# A fitted model's guesses for known or invented materials

Crystal, Space group, Theory, Remark, Result
La in Pt at 450 K, -, ML-r²SCAN, -, grain boundary segregation free energy -1.42 eV
orthorhombic AlSbTe, "Pnma, orthorhombic", ML-r²SCAN, -, bulk modulus 18.9 GPa
Ir₂P in contact with AlP(110), -, ML-r²SCAN with HSE06 band edges, this method failed a lab check, Schottky barrier height for electrons 0.73 eV
monoclinic NbCrCa₂O₆, "P2₁/m, monoclinic", ML-HSE, -, predicted energy band gap 3.38 eV